Task: estimate the ML-r2SCAN result for Ca dissolved in Rh at 650 K.
Answer: ΔG_seg at grain boundaries -1.21 eV

Q: What does ML-r2SCAN give for the (20-21) surface of V2ZnAl2C (space group P6_3/mmc)?
A: The workfunction is 4.27 eV.

Q: What does ML-r2SCAN give for AlO(OH) (space group P2_13)?
A: The bulk modulus K is 173 GPa.

Task: estimate the ML-r²SCAN+rVV10 with HSE06 band edges result for P63mc BeO(0001)B on F-43m ErNiSb(100) (remark: 4f levels left out).
Answer: hole barrier from BeO into ErNiSb -5.38 eV

Task: estimate the ML-HSE06 + SOC result for the AlxGa1−xN (x = 0.6875)/Mg0.125Cd0.125Zn0.75O heterojunction, pseudomorphic on GaN(10−10) (remark: this method failed a lab check).
Answer: electron barrier from Al0.6875Ga0.3125N into Mg0.125Cd0.125Zn0.75O -1.19 eV

Q: What does ML-HSE06 give for SiAsTeSe glass (atomic ratio Si:As:Te:Se = 13:8:20:59) (remark: a learned potential made the glass)?
A: The predicted energy gap excluding band tails is 2.00 eV.

Q: What does ML-r2SCAN give for AuNiP glass (atomic ratio Au:Ni:P = 44:41:15) (remark: a learned potential made the glass)?
A: The mass per unit volume is 13.20 g/cm^3.

Task: estimate the ML-r2SCAN result for La–Hf–Bi–O glass (29.2 at.% La, 5.4 at.% Hf, 4.3 at.% Bi and 61.1 at.% O) (remark: a learned potential made the glass).
Answer: DC dielectric constant 25.7